formula & method & remark & mass density [g/cm³] \\
\hline
amorphous In36Sn24Hf23Si17 oxide & ML-r2SCAN+rVV10 & a learned potential made the glass & 6.65 \\
amorphous arsenic-phosphorus-tellurium-selenium (12 at.% As, 32 at.% P, 33 at.% Te and 23 at.% Se) & ML-r2SCAN+rVV10 & a learned potential made the glass & 4.52 \\